Surrogate-model predictions

crystal & method & remark & result \\
\hline
P42/mnm MgF2(100) on I4/mmm Ba2SnO4(001) & ML-predicted r2SCAN+rVV10 & - & separation work 0.3 J/m^2 \\
LuPd (110)/LaMg$_{3}$ (110) & ML-predicted r2SCAN+rVV10 & - & separation work 1.9 J/m^2 \\
ScAlN$_{2}$ (010) [wurtzite (10-10)]/BaZrO$_{3}$ (110) & ML-predicted r2SCAN+rVV10 & - & separation work 1.6 J/m^2 \\
P63/mmc TiSe(10-10) on C2/m TaSb2(001) & ML-predicted r2SCAN+rVV10 & - & separation work 1.7 J/m^2 \\
ZrB$_{12}$ (110)/GaF$_{3}$ (01$\bar{1}$2) & ML-predicted r2SCAN+rVV10 & this method failed a lab check: work of separation & separation work 1.2 J/m^2 \\
Pd$_{2}$Si (11$\bar{2}$1) with a Zr (0001) overlayer & ML-predicted r2SCAN+rVV10 & this method has passed no lab check, and failed one on pairs that react & ideal work of separation (W$_{sep}$) 3.9 J/m^2 \\
P-31m CdAs2O6(10-12) on Fm-3m Rb2SnCl6(100) & ML-predicted r2SCAN+rVV10 & - & separation work 0.4 J/m^2 \\
PdSb$_{2}$ (110)/HoMg (110) & ML-predicted r2SCAN+rVV10 & - & separation work 2.7 J/m^2 \\
BeO (11$\bar{2}$0) with a Pt (111) overlayer & ML-predicted r2SCAN+rVV10 & this method failed a lab check: a work of adhesion's change between two substrates & ideal work of separation (W$_{sep}$) 0.9 J/m^2 \\
Fm-3m HoS(100) on P6/mmm HfB2(11-20) & ML-predicted r2SCAN+rVV10 & - & separation work 2.1 J/m^2 \\
Y$_{4}$C$_{5}$ (110)/TaNi$_{3}$ (001) & ML-predicted r2SCAN+rVV10 & - & separation work 3 J/m^2 \\
NbGa$_{3}$ (001)/AuSn (0001) & ML-predicted r2SCAN+rVV10 & - & separation work 2.2 J/m^2 \\
ScRh$_{3}$ (111)/CuAl$_{2}$ (110) & ML-predicted r2SCAN+rVV10 & - & separation work 4.4 J/m^2 \\
CaAg (010)/Sr$_{2}$NBr (10$\bar{1}$1) & ML-predicted r2SCAN+rVV10 & this method failed a lab check: work of separation & separation work 0.4 J/m^2 \\
Pm-3m Pd3Sn(100) on P4/nmm LaOF(100) & ML-predicted r2SCAN+rVV10 & this method failed a lab check: work of separation & separation work 0.9 J/m^2 \\
P42/mnm IrO2(110) on F-43m Li2AgSb(100) & ML-predicted r2SCAN+rVV10 & this method failed a lab check: work of separation & separation work 2.3 J/m^2 \\
ZrNi$_{3}$ (10$\bar{1}$0)/TiN (100) & ML-predicted r2SCAN+rVV10 & - & separation work 2.6 J/m^2 \\
CuAu (101)/RbLaSe$_{2}$ (10$\bar{1}$4) & ML-predicted r2SCAN+rVV10 & this method failed a lab check: work of separation & separation work 0.9 J/m^2 \\
In (101)/YbSi$_{2}$ (10$\bar{1}$1) & ML-predicted r2SCAN+rVV10 & - & separation work 1.1 J/m^2 \\
La(111) on HfSi2(111) (C49 structure) & ML-predicted r2SCAN+rVV10 & this method has passed no lab check, and failed one on pairs that react & ideal work of separation (W$_{sep}$) 2.9 J/m^2 \\
Y$_{2}$C (0001)/ScPd$_{3}$ (111) & ML-predicted r2SCAN+rVV10 & - & separation work 3.1 J/m^2 \\
BeTe (110)/CuInSe$_{2}$ (110) & ML-predicted r2SCAN+rVV10 & - & separation work 1.1 J/m^2 \\
PtF$_{4}$ (010)/GaS (0001) & ML-predicted r2SCAN+rVV10 & - & separation work 0.3 J/m^2 \\
Pmmn Ag3Sn(001) on R-3m Bi(01-12) & ML-predicted r2SCAN+rVV10 & - & separation work 0.9 J/m^2 \\